| Compound | Method | Remark | Electron barrier height [eV] |
|---|---|---|---|
| ZrNi/Ga2AsP (001) metal-semiconductor junction | ML-r2SCAN with HSE06 band edges | this method failed a lab check | 0.90 |
| LaZn5/Si (111) metal-semiconductor junction | ML-r2SCAN with HSE06 band edges | this method failed a lab check | 0.41 |
| Be2Fe/CdS (10-10) metal-semiconductor junction | ML-r2SCAN with HSE06 band edges | this method failed a lab check | 0.02 |
| TaPt3/H-terminated diamond (110) metal-semiconductor junction | ML-r2SCAN with HSE06 band edges | this method failed a lab check | 4.91 |
| Sc2Sb/GaN (0001) metal-semiconductor junction | ML-r2SCAN with HSE06 band edges | this method failed a lab check | 0.44 |
| YIr/O-terminated diamond (001) metal-semiconductor junction | ML-r2SCAN with HSE06 band edges | this method failed a lab check | 4.37 |
| Mo/diamond (110) metal-semiconductor junction | ML-r2SCAN with HSE06 band edges | this method failed a lab check | 4.34 |
| Os on β-Ga2O3(100) | ML-r2SCAN with HSE06 band edges | this method failed a lab check | 0.62 |
| MgAg/BP (001) metal-semiconductor junction | ML-r2SCAN with HSE06 band edges | this method failed a lab check | 1.01 |
| ScPd/AlGaN2 (000-1) metal-semiconductor junction | ML-r2SCAN with HSE06 band edges | this method failed a lab check | 1.52 |
| LaGa2/Ge (111) metal-semiconductor junction | ML-r2SCAN with HSE06 band edges | this method failed a lab check | 0.40 |
| Mo2N/InGaP2 (001) metal-semiconductor junction | ML-r2SCAN with HSE06 band edges | this method failed a lab check | 0.82 |